# Approximate values from a learned model for known or invented materials (not calculations)

When Co10Fe3Ru2 (R-3c) is calculated with ML-r²SCAN, the shear modulus is 95 GPa.

When B2MoO6 (C2) is calculated with ML-r2SCAN+U, the shear modulus is 31 GPa.

We ran ML-r²SCAN on Mg7Al (I4/mmm) and found that its shear modulus is 23 GPa.

When AuN6Ni (C2/m) is calculated with ML-r2SCAN+rVV10, the shear modulus is 13 GPa.

When AgAuCuPt (Pmmm) is calculated with ML-r²SCAN, the shear modulus is 47 GPa.

We ran ML-r²SCAN on IrPd2Ga2 (Cmmm) and found that its shear modulus is 62 GPa.

We ran ML-r²SCAN on PSiTi (Pbcm) and found that its shear modulus is 107 GPa.

When In2Rh3Y (P-3m1) is calculated with ML-r²SCAN, the shear modulus is 55 GPa.

When CaRh6Se2 (P4/mmm) is calculated with ML-r²SCAN, the shear modulus is 51 GPa.

We ran ML-r²SCAN on Cr3Mo6P12Pd23Te12 (Imm2) and found that its shear modulus is 37 GPa.

When Co9Sb2Zr (P4/mmm) is calculated with ML-r²SCAN, the shear modulus is 65 GPa.

When Co3Ge11La3Pr2Zn9 (R-3m) is calculated with ML-r²SCAN, the shear modulus is 51 GPa.

We ran ML-r²SCAN on BCr4CsSe8 (F-43m) and found that its shear modulus is 34 GPa.

We ran ML-r²SCAN on Ag15Au4CaPd4Sb (P1) and found that its shear modulus is 28 GPa.

We ran ML-r2SCAN+rVV10 on NaS2Tl (I-42d) and found that its shear modulus is 8 GPa.

When Ni3Si2Zn (P6/mmm) is calculated with ML-r²SCAN, the shear modulus is 82 GPa.